Learned estimates of DFT results for real and hypothetical materials (not calculations):

At the ML-HSE06 + spin-orbit coupling level, an In₀.₅₆₂₅Al₀.₄₃₇₅Sb₀.₉₃₇₅N₀.₀₆₂₅/InAlP (37.5% In) heterostructure on In₀.₉₃₇₅Al₀.₀₆₂₅P(001) (remark: this method failed a lab check) shows an electron barrier from the first layer into the second of -0.19 eV. At the ML-HSE06 + spin-orbit coupling level, Zn0.625Cd0.375Se0.3125Te0.6875/In0.875Al0.125P on Al0.875Ga0.125Sb(001) (remark: this method failed a lab check) shows an electron barrier from the first layer into the second of -0.36 eV. At the ML-HSE06 + spin-orbit coupling level, an In₀.₁₂₅Ga₀.₈₇₅As₀.₀₆₂₅Sb₀.₉₃₇₅/In₀.₇₅Ga₀.₂₅As₀.₆₂₅Sb₀.₃₇₅ heterostructure on GaSb(001) (remark: this method failed a lab check) shows an electron barrier from the first layer into the second of -0.55 eV. According to ML-HSE06 + spin-orbit coupling, an AlAsSb (50% Sb)/GaAsSb (6.25% Sb) heterostructure on GaAs(001) (remark: this method failed a lab check) has an electron barrier from the first layer into the second of -0.07 eV. According to ML-HSE06 + spin-orbit coupling, an InGaAs (31.25% In)/MgSSe (68.75% Se) heterostructure on Ge(110) (remark: this method failed a lab check) has an electron barrier from the first layer into the second of 0.67 eV. At the ML-HSE06 + spin-orbit coupling level, an InGaAs (31.25% In)/InGaAs (18.75% In) heterostructure on AlAs₀.₆₈₇₅Sb₀.₃₁₂₅(001) (remark: this method failed a lab check) shows an electron barrier from the first layer into the second of 0.07 eV. According to ML-HSE06 + spin-orbit coupling, an aluminum antimonide/InAs₀.₅P₀.₂₅Sb₀.₂₅ heterostructure on InAs(110) (remark: this method failed a lab check) has an electron barrier from the first layer into the second of -1.15 eV. According to ML-HSE06 + spin-orbit coupling, In0.9375Al0.0625As0.875Sb0.125/In0.5Al0.5As0.5P0.5 on AlP(110) (remark: this method failed a lab check) has an electron barrier from the first layer into the second of 0.62 eV. At the ML-HSE06 + spin-orbit coupling level, an InAlAs (50% In)/In₀.₁₈₇₅Al₀.₀₆₂₅Ga₀.₇₅As₀.₅Sb₀.₅ heterostructure on InAs(001) (remark: this method failed a lab check) shows an electron barrier from the first layer into the second of -0.13 eV. At the ML-HSE06 + spin-orbit coupling level, an In₀.₅₆₂₅Al₀.₁₈₇₅Ga₀.₂₅As₀.₈₁₂₅P₀.₁₈₇₅/GaPSb (25% Sb) heterostructure on InP(001) (remark: this method failed a lab check) shows an electron barrier from the first layer into the second of 0.27 eV. According to ML-HSE06 + spin-orbit coupling, an AlAsSb (75% Sb)/AlAsSb (62.5% Sb) heterostructure on InAs(001) (remark: this method failed a lab check) has an electron barrier from the first layer into the second of -0.09 eV. At the ML-HSE06 + spin-orbit coupling level, an InAlAs (75% In)/In₀.₈₁₂₅Ga₀.₁₈₇₅As₀.₇₅P₀.₂₅ heterostructure on GaSb(001) (remark: this method failed a lab check) shows an electron barrier from the first layer into the second of -0.19 eV. At the ML-HSE06 + spin-orbit coupling level, an AlGaN (81.25% Al)/In₀.₁₈₇₅Al₀.₃₇₅Ga₀.₄₃₇₅N heterostructure on GaN(0001) (remark: this method failed a lab check) shows an electron barrier from the first layer into the second of -1.13 eV. At the ML-HSE06 + spin-orbit coupling level, an AlGaAs (81.25% Al)/HgZnSe (6.25% Hg) heterostructure on GaAs(001) (remark: this method failed a lab check) shows an electron barrier from the first layer into the second of -0.36 eV. At the ML-HSE06 + spin-orbit coupling level, Al0.75Ga0.25As/Al0.4375Ga0.5625As on In0.0625Al0.9375P(001) (remark: this method failed a lab check) shows an electron barrier from the first layer into the second of 0.20 eV. At the ML-HSE06 + spin-orbit coupling level, a germanium/aluminum phosphide heterostructure on Ge(001) (remark: this method failed a lab check) shows an electron barrier from the first layer into the second of -0.46 eV. According to ML-HSE06 + spin-orbit coupling, Si0.09375Ge0.90625/AlAs0.3125P0.6875 on AlAs0.3125P0.6875(001) (remark: this method failed a lab check) has an electron barrier from the first layer into the second of -0.37 eV. At the ML-HSE06 + spin-orbit coupling level, GaAs0.625Sb0.375/In0.375Ga0.625As on GaAs(001) (remark: this method failed a lab check) shows an electron barrier from the first layer into the second of -0.43 eV. At the ML-HSE06 + spin-orbit coupling level, an AlAs₀.₄₃₇₅P₀.₀₆₂₅Sb₀.₅/AlAsSb (81.25% Sb) heterostructure on GaSb(001) (remark: this method failed a lab check) shows an electron barrier from the first layer into the second of 0.28 eV. According to ML-HSE06 + spin-orbit coupling, In0.25Ga0.75As0.1875Sb0.8125/InAs0.125P0.875 on GaAs0.5625P0.4375(001) (remark: this method failed a lab check) has an electron barrier from the first layer into the second of -0.07 eV. According to ML-HSE06 + spin-orbit coupling, an InAlAs (81.25% In)/AlPSb (68.75% Sb) heterostructure on InAs(001) (remark: this method failed a lab check) has an electron barrier from the first layer into the second of 0.75 eV. At the ML-HSE06 + spin-orbit coupling level, an InGaAs (12.5% In)/In₀.₃₇₅Al₀.₀₆₂₅Ga₀.₅₆₂₅P heterostructure on InP(001) (remark: this method failed a lab check) shows an electron barrier from the first layer into the second of 0.47 eV. At the ML-HSE06 + spin-orbit coupling level, Al0.6875Ga0.3125As0.1875Sb0.8125/Al0.0625Ga0.9375As0.125Sb0.875 on GaP0.3125Sb0.6875(001) (remark: this method failed a lab check) shows an electron barrier from the first layer into the second of -0.15 eV. According to ML-HSE06 + spin-orbit coupling, an AlPSb (50% Sb)/InAsP (56.25% P) heterostructure on InP(001) (remark: this method failed a lab check) has an electron barrier from the first layer into the second of -0.54 eV.